Estimates from a network trained on simulations (not first-principles results)

Crystal	Symmetry	System	Theory	Remark	Result
Hg1 Ir2 O6	C2/m, monoclinic	-	ML-r²SCAN	-	predicted energy gap 0.00 eV
InSiS3	C2/m	interstitial Zn, in the growth that favours it most	ML-r2SCAN+rVV10 with HSE06 band edges	further charges may be stable	defect formation enthalpy with the Fermi energy at midgap 1.39 eV